Estimates for ideal, clean interfaces

| Formula | Functional | Remark | Ideal work of separation [J m⁻²] |
|---|---|---|---|
| Im-3m Mo(100) on Pbam Ti9Se2(100) | ML-estimated r2SCAN+rVV10 | - | 5.3 |
| Li(110) coating on TaB(101) | ML-estimated r2SCAN+rVV10 | this method has passed no lab check, and failed one on pairs that react | 2.3 |
| Pt(100) on Mn2Au(103) | ML-estimated r2SCAN+rVV10 | - | 4.3 |
| MgH2(100) on Cu2CdSiTe4(001) | ML-estimated r2SCAN+rVV10 | - | 0.6 |